Surrogate-model predictions

- HfO2 (hafnium oxide) in #29, O(i)-Y(Hf) complex: ML-estimated HSE binding energy of the complex for Y(Hf) (q = -1) + O(i) (q = 0) -> (Y(Hf)-O(i)) (q = -1) (positive = bound) 0.3 eV
- 3C-silicon carbide, vanadium on the silicon site complexed with sodium on the silicon site: ML-HSE binding energy of the complex for Na(Si) (q = -1) + vanadium(Si) (q = +1) -> (Na(Si)-vanadium(Si)) (q = 0) (positive = bound) 1.1 eV